Estimated by a model fitted to DFT

formula; theory; remark; work of separation per unit area [J/m2]
LaRh₂(110) [Fd3̄m] grown on LaCuO₃(101̄4) [R3̄c]; ML-r2SCAN+rVV10; -; 3.97
Pd₄S(100) [P4̄2₁c] grown on LaCuO₃(101̄4) [R3̄c]; ML-r2SCAN+rVV10; -; 1.99
P63/mmc PtSn(10-11) on R-3m Bi(01-12); ML-r2SCAN+rVV10; -; 1.77
Pbcn W2C(111) on Fm-3m YN(100); ML-r2SCAN+rVV10; this method failed a lab check: work of separation; 2.77